Estimates, from a fitted model

# ML-estimated energy of formation [eV/atom]; ML-estimated bulk modulus [GPa]; ML-estimated highest phonon frequency [meV]; ML-estimated hardness [HV]; ML-estimated coefficient of thermal conductivity [W m⁻¹ K⁻¹]
Mn$_{5}$Cu$_{3}$O$_{13}$ | -1.60, 150, 86, 1000, 4.84
NaH0.12F0.88 | -2.69, 42, 68, 90, 6.1
YLi$_{3}$F$_{6}$ | -3.68, 63, 66, 260, 2.68
KLa2ReO7 | -2.83, 80, 110, 552, 1.40
PtNa$_{4}$O$_{4}$ | -1.43, 54, 80, 340, 2.44
Fe2RuO4 (Fd-3m) | -1.42, 190, 80, 900, 5.7
LuBr$_{3}$ | -2.12, 18, 26, 74, 1.48
Mg4B6O19 | -2.15, 100, 180, 624, 11.5